ML-DFT-r2SCAN predicts that a neutral Mo vacancy in MoPt8 (I4/mmm) (Mo-rich) has a formation energy of 1.77 eV.
ML-DFT-r2SCAN gives a neutral nickel vacancy in V$_3$Co$_7$Ni$_3$Ir$_{15}$ (Cmmm, No. 65) (nickel-rich environment) a formation energy of 1.83 eV.
ML-DFT-r2SCAN gives a neutral gallium vacancy in NiGa$_4$ (I4$_1$/acd, No. 142) (gallium-rich environment) a formation energy of 0.59 eV.
ML-DFT-HSE06 gives a neutral O vacancy in Na2GeTeO6 (P-1) (O-rich) a formation energy of 2.52 eV.
ML-DFT-r2SCAN gives a neutral scandium vacancy in Gd$_7$ScMo$_{12}$O$_{48}$ (Cm, No. 8) (scandium-rich environment) a formation energy of 14.73 eV.
ML-DFT-r2SCAN predicts that a neutral magnesium vacancy in Mg$_7$ZnO$_8$ (P4/mmm, No. 123) (magnesium-rich environment) has a formation energy of 7.78 eV.
ML-r2SCAN+rVV10 predicts that a neutral oxygen vacancy in SrY$_2$B$_2$O$_7$ (Cmcm, No. 63) (oxygen-rich environment) has a formation energy of 6.50 eV.
ML-DFT-r2SCAN gives a neutral bismuth vacancy in La$_3$BiO$_7$ (P$\bar{1}$, No. 2) (bismuth-rich environment) a formation energy of 8.00 eV.
ML-r2SCAN+rVV10 gives a neutral S vacancy in LiTlY2S4 (Cmcm) (S-rich) a formation energy of 4.29 eV.
ML-DFT-r2SCAN gives a neutral O vacancy in LaHoGe2O7 (Imma) (O-rich) a formation energy of 4.98 eV.
ML-DFT-r2SCAN predicts that a neutral nitrogen vacancy in Sc$_3$Ta$_6$Zn$_3$B$_3$N$_{11}$ (P4/nmm, No. 129) (nitrogen-rich environment) has a formation energy of 1.25 eV.
ML-DFT-r2SCAN predicts that a neutral Y vacancy in YTiIr3Al (R3m) (Y-rich) has a formation energy of 3.51 eV.